Properties predicted by machine learning for known or invented materials (not first-principles results)

crystal, symmetry, system, theory, WF [eV]
EuCd7Zn8Se8S8, "R3m, no. 160", (11-20) face, ML-r2SCAN, 4.4
BaLa3As4, "Cmmm, no. 65", (201) face, ML-PBEsol, 3.9
Ca4MgIr, "F-43m, no. 216", (111) face, ML-r2SCAN, 2.8
HfBe14V4Ni5, "I4mm, no. 107", (103) face, ML-r2SCAN, 4.3
Sr6CaMg5, Cmmm, (110) surface, ML-r2SCAN, 2.8
WMo2C3, P63/mmc, (10-10) surface, ML-r2SCAN, 4.9
BaLaNi3Pt4, Cmce, (151) surface, ML-r2SCAN, 3.3
W2Rh9Ga, "P4/mmm, no. 123", (103) face, ML-r2SCAN, 4.8